Surrogate-model predictions

According to ML-estimated r²SCAN+rVV10, cubic ZnSe (100) on cubic PbS (100) has a work of separation of 0.5 J m⁻².
According to ML-estimated r²SCAN+rVV10, P4/mmm TiAl(101) on Immm CsS(101) (remark: this method failed a lab check: work of separation) has a work of separation of 2.36 J m⁻².
According to ML-estimated r²SCAN+rVV10, the CuPd (110)/TaN-ended ε-Fe2N-structured Ta2N (−12−11) interface (remark: this method has passed no lab check, and failed one on pairs that react) has a work of separation of 3.91 J m⁻².
At the ML-estimated r²SCAN+rVV10 level, hexagonal Ru7B3 (10-10) on wurtzite CuI (11-20) (remark: this method failed a lab check: work of separation) shows a work of separation of 1.59 J m⁻².